Estimates for ideal, clean interfaces

Calculations on P6/mmm YB2(10-11) on Pna21 ZnSiN2(010) with ML-r2SCAN+rVV10 (remark: this method failed a lab check: work of separation) yield a work of separation of 2.22 J/m².
Calculations on P63/mcm Sc5Ge3(0001) on Fd-3m LaNi2(111) with ML-r2SCAN+rVV10 yield a work of separation of 2.54 J/m².
Calculations on Fd-3m Si(100) on P-3m1 SrMg2As2(0001) with ML-r2SCAN+rVV10 yield a work of separation of 1.06 J/m².
With ML-r2SCAN+rVV10, we obtain for scheelite-type ZrGeO₄(001)/orthorhombic BaCl₂(100) a work of separation of 0.47 J/m².
Calculations on fcc Pb(100)/monoclinic Ta₂Te₃(201̄) with ML-r2SCAN+rVV10 yield a work of separation of 0.5 J/m².
With ML-r2SCAN+rVV10, we obtain for NaTl-type LiGa(110)/hexagonal TiB₂(101̄1) a work of separation of 2.07 J/m².
Calculations on cubic Cu₃NbS₄(110)/hexagonal Li₃P(101̄0) with ML-r2SCAN+rVV10 yield a work of separation of 1.09 J/m².
Calculations on TiO₂(112) [I4₁/amd]/orthorhombic InPO₄(011) with ML-r2SCAN+rVV10 yield a work of separation of 1.25 J/m².
With ML-r2SCAN+rVV10, we obtain for WC-type ZrTe(101̄0)/orthorhombic InI(111) (remark: this method failed a lab check: work of separation) a work of separation of 0.28 J/m².
With ML-r2SCAN+rVV10, we obtain for cubic LuPd(110)/α-V₃S(101) a work of separation of 2.74 J/m².
With ML-r2SCAN+rVV10, we obtain for hexagonal Cd(0001)/trigonal Nd₂O₂S(0001) (remark: this method failed a lab check: work of separation) a work of separation of 0.63 J/m².
With ML-r2SCAN+rVV10, we obtain for hexagonal Co(0001)/hexagonal Hf(101̄1) a work of separation of 4.48 J/m².
Calculations on cubic FeCo(110)/fcc Pd(111) with ML-r2SCAN+rVV10 yield a work of separation of 4.16 J/m².
With ML-r2SCAN+rVV10, we obtain for Au(001)/Sn-terminated SrSnO₃(010) (orthorhombic perovskite structure) (remark: this method failed a lab check: a work of adhesion's change between two substrates) a work of separation of 1.16 J/m².
Calculations on cubic Ba₂MgWO₆(100)/cubic GaP(110) with ML-r2SCAN+rVV10 yield a work of separation of 0.82 J/m².
With ML-r2SCAN+rVV10, we obtain for Fm-3m K2Te(110) on P-4m2 AlInP2(112) [zincblende (110)] a work of separation of 0.66 J/m².
Calculations on P63/mmc Zr(0001) on C2/c Cu6Sn5(110) with ML-r2SCAN+rVV10 yield a work of separation of 3.02 J/m².
With ML-r2SCAN+rVV10, we obtain for tetragonal TiAl₃(112)/cubic V₃Sn(110) a work of separation of 3.99 J/m².
With ML-r2SCAN+rVV10, we obtain for hexagonal WC(101̄0)/cubic CrN(100) (remark: this method failed a lab check: work of separation) a work of separation of 2.52 J/m².
With ML-r2SCAN+rVV10, we obtain for cubic LaMg(110)/orthorhombic HfSi₂(021) a work of separation of 2.44 J/m².
Calculations on P-6m2 TaN(10-10) on P4/mmm NbRu(111) with ML-r2SCAN+rVV10 yield a work of separation of 3.79 J/m².
With ML-r2SCAN+rVV10, we obtain for antifluorite Ir₂P(100)/trigonal ZrSe₂(0001) (remark: this method failed a lab check: work of separation) a work of separation of 1.63 J/m².
Calculations on P4/mmm CuAu(110) on P-3m1 Nd2O2S(0001) with ML-r2SCAN+rVV10 (remark: this method failed a lab check: work of separation) yield a work of separation of 1.07 J/m².
With ML-r2SCAN+rVV10, we obtain for C2 Ni5Ge3(100) on Cmcm YSi(010) a work of separation of 3.16 J/m².